# Output of a DFT surrogate for known or invented materials

Mo-Ni amorphous alloy (48 at.% Ni, balance Mo); ML-r2SCAN (remark: a learned potential made the glass); mean bond length: 2.67 Å
Cu19O10 (space group I41/acd); ML-r2SCAN; size of the spin polarisation at Fermi level: 59 %